Task: estimate the ML-r²SCAN result for a dilute Si solute in Rh (Fm-3m).
Answer: dissolution energy from the elemental solute -1.57 eV